formula; space group; system; functional; remark; result
Na4MoSe5; R3, no. 146; diffusion of interstitial molybdenum, ion charge: 2, path: the easiest; ML-HSE06 on a learned potential's paths; -; migration barrier 0.83 eV
(0 0 1)-oriented Ba2PtSn6 surface; Amm2, no. 38; -; ML-r2SCAN; -; adsorption energy of H by r2SCAN -0.11 eV
(1 0 0)-oriented Na2SrW2O8 surface; P21/c, no. 14; -; ML-r2SCAN; -; ionization potential 6.84 eV
InxGa1−xN (x = 0.1875)/MgxZn1−xO (x = 0.1875) heterojunction on a (0001) In0.125Ga0.875N substrate; -; -; ML-HSE06 with spin–orbit coupling; this method failed a lab check; hole barrier from the first layer into the second 0.25 eV
ZnInGeP3; Cm; (112) surface; ML-r2SCAN+rVV10; -; surface energy 0.92 J/m2
silver niobate/KTaxNb1−xO3 (x = 0.25) heterojunction on a (001) PbZr0.75Sn0.25O3 substrate; -; -; an ML model of a dielectric-dependent hybrid with spin–orbit coupling; this method failed a lab check; electron barrier from the first layer into the second 0.03 eV
zinc telluride (001) covered by Ti3Rh5; -; -; ML-r2SCAN; -; interface energy 1.04 J/m²
β-Al0.75In0.5Ga0.75O3/β-Al0.25Ga1.75O3 on β-Al1.25In0.5Ga0.25O3(001); -; -; an ML model of a dielectric-dependent hybrid with spin–orbit coupling; this method failed a lab check; electron barrier from the first layer into the second 0.10 eV
(0 1 1)-oriented MoO3 surface; P21/c, no. 14; -; ML-r2SCAN; -; ionization potential 8.29 eV
Ca2ZrTiSi2O10; P-1, no. 2; Al_Zr defect; ML-HSE06; further charges may be stable; transition level above valence band (+1/0) 1.22 eV
film of AlSi on a-Al2O3, with 4.5 O/nm² at the interface; -; -; ML-r2SCAN; a learned potential made the glass; unrelaxed work of separation 2.62 J/m²
amorphous La46Hf30Si15Al9 oxide; -; -; ML-r2SCAN with HSE06's shift; "a learned potential made the glass; this method failed a lab check"; predicted Tauc gap 5.68 eV
molybdenum mononitride (11-20) on top of Zr5Si3(10-10); -; -; ML-r2SCAN+rVV10; this method failed a lab check; work of separation 4.44 J/m²
amorphous Ge19Ga6S75; -; -; ML-HSE06; a learned potential made the glass; predicted gap without tail states 2.88 eV
tantalum monoboride (111) covered by vanadium(110); -; -; ML-r2SCAN+rVV10; this method failed a lab check; work of separation 5.26 J/m²
Cr(110) on NbB(010) (CrB structure); -; -; ML-r2SCAN+rVV10; this method failed a lab check; work of separation 4.21 J/m²
film of largely disordered Al3Hf on a-ZrO2, with 7 O/nm² at the interface; -; -; ML-r2SCAN; a learned potential made the glass; unrelaxed work of separation 3.33 J/m²
(2-1-12)-oriented BaBiAsO6 surface; P312, no. 149; from the bulk band edges; ML-r2SCAN; -; ionization potential 7.16 eV
Sc4Pd6RuRh3; Cmcm; -; ML-r2SCAN; -; predicted band gap 0.00 eV
Ba2Ti11O24; P1, no. 1; -; ML-r2SCAN; -; static dielectric constant 45.9
LiLa3Ta2O8Cl4; P-421c, no. 114; -; ML-r2SCAN; -; bulk modulus 73 GPa
ditantalum boride (101) covered by indium(101); -; -; ML-r2SCAN+rVV10; this method failed a lab check; work of separation 2.88 J/m²
CaY2HfSe6; R3; (10-14) surface; ML-r2SCAN; -; ionization potential 5.77 eV
Sr4Mg8As3N5; P-1, no. 2; single As ↔ Mg site swap, charge: 0; ML-r2SCAN; -; energy to exchange two nearby atoms 4.63 eV